Q: What does ML-r2SCAN give for GaRhSr in P-6m2?
A: The reflectance (633 nm) is 53.2 %.

Q: What does ML-r2SCAN give for IrVTi2 in Fm-3m?
A: The interband ε2 (1.5 eV) is 21.1.